Learned estimates of DFT results (not first-principles results):

| crystal | symmetry | case | functional | formation enthalpy [eV] |
|---|---|---|---|---|
| Ra₂PtO₄ | Pnma | neutral Pt-site vacancy (V(Pt)), Pt-rich | ML-r2SCAN meta-GGA | 2.23 |
| Zr₃CoAl₂N | Fd3̄m | neutral Zr-site vacancy (V(Zr)), Zr-rich | ML-r2SCAN meta-GGA | 3.86 |
| ZnNi₃La₄O₁₀ | P1 | neutral O-site vacancy (V(O)), O-rich | ML-r2SCAN+U | 4.69 |
| SrGa2Te4 | I4/m | neutral Sr vacancy, Sr-rich | ML-r2SCAN meta-GGA | 5.47 |
| Hf₂AgBPd | P4̄m2 | neutral Pd-site vacancy (V(Pd)), Pd-rich | ML-r2SCAN meta-GGA | 2.38 |
| MgTa₂O₅ | Cmc2₁ | neutral Ta-site vacancy (V(Ta)), Ta-rich | ML-r2SCAN meta-GGA | 1.22 |
| Bi8Rh8O27 | R3m | neutral O vacancy, O-rich | ML-r2SCAN meta-GGA | 1.03 |
| MgZr₂Fe | P4/mmm | neutral Zr-site vacancy (V(Zr)), Zr-rich | ML-r2SCAN meta-GGA | 2.28 |
| MgIn₈Ga₆ | R3̄ | neutral Mg-site vacancy (V(Mg)), Mg-rich | ML-r2SCAN meta-GGA | 0.66 |
| V6InBiAs | R-3 | neutral In vacancy, In-rich | ML-r2SCAN+rVV10 | 2.53 |
| As3Se2S2 | C2/m | neutral As vacancy, As-rich | ML-r2SCAN+rVV10 | -0.24 |
| Ca5Ta5Ni7Sb | I4/mcm | neutral Ca vacancy, Ca-rich | ML-r2SCAN meta-GGA | 2.05 |